| formula | symmetry | functional | hole mass [m0] |
|---|---|---|---|
| Y2CrVO7 | Imma | ML-r2SCAN+U | 2.49 |
| Al2 Li1 P1 S2 | I-4m2 | ML-DFT (r2SCAN) | 1.08 |
| C1 Cl3 Li1 N2 Sr2 | P42/mcm | ML-DFT (r2SCAN) | 3.4 |
| Ge2 O8 Sr3 | R-3m | ML-r2SCAN+U | 3.7 |
| I2 O7 Te3 | P-1 | ML-DFT (r2SCAN) | 1.46 |
| C14H14O2S2 | P21/c | ML-r2SCAN+rVV10 | 5.8 |
| S5 Si1 Sr2 Zn1 | Pnma | ML-DFT (r2SCAN) | 1.96 |
| InMo(BO3)2 | R-3 | ML-r2SCAN+U | 5.2 |